Machine-learning estimates, not calculations

estimated r²SCAN+rVV10 predicts that fcc Cu(100) on hexagonal Mg(10-11) has a work of separation of 2.42 J/m².
estimated r²SCAN+rVV10 gives monoclinic Ir4Si5(001) on bcc Cs(100) a work of separation of 1.31 J/m².
estimated r²SCAN+rVV10 predicts that P-3m1 ZrSe2(0001) on C2/c Y2GeO5(20-1) has a work of separation of 0.52 J/m².
estimated r²SCAN+rVV10 predicts that Cu3Au-type NbIr3(110) on Co2Si-type Ni2Ge(100) has a work of separation of 4.61 J/m².
estimated r²SCAN+rVV10 predicts that Fm-3m AcH2(110) on P-31m Ta2N(11-2-1) has a work of separation of 1.58 J/m².
estimated r²SCAN+rVV10 predicts that TiSi2(001) (Fddd) on trigonal CaCd2Sb2(0001) (remark: this method failed a lab check: work of separation) has a work of separation of 1.51 J/m².
estimated r²SCAN+rVV10 predicts that Cmce CoGe2(201) on Pnma CaSnO3(100) (remark: this method failed a lab check: work of separation) has a work of separation of 1.33 J/m².
estimated r²SCAN+rVV10 predicts that the La(111)/N-terminated ε-Fe2N-type Ta2N(0001) interface (remark: this method has passed no lab check, and failed one on pairs that react) has a work of separation of 3.12 J/m².